Surrogate-model predictions

Pm-3m Ni3Si(111) on P42/mnm TaO2(100)
functional: surrogate r2SCAN+rVV10
ideal work of separation: 1.69 J/m^2

trigonal Ag2BaS2 (10-11)/rhombohedral KLuS2 (0001) interface
functional: surrogate r2SCAN+rVV10
ideal work of separation: 0.47 J/m^2